{"compound": "yttrium cobalt phosphide Y2CoP", "space_group": "P2_1/m", "method": "ML-r²SCAN", "Drude plasma energy ħΩ_p [eV]": 1.57}
{"compound": "CoNi7 intermetallic", "space_group": "P-6m2", "method": "ML-r²SCAN", "r2SCAN plasma frequency [eV]": 6.23}
{"compound": "La3Sc9Cu8Pt12", "space_group": "Cmcm", "method": "ML-r²SCAN", "Drude plasma energy ħΩ_p [eV]": 2.45}
{"compound": "Sc6Fe2Cu intermetallic", "space_group": "Immm", "method": "ML-r²SCAN", "Drude plasma energy ħΩ_p [eV]": 1.60}